The ML-estimated melting temperature T_m of Sr₇SiN₆ (Pbcn, #60) is 1343 K (room temperature).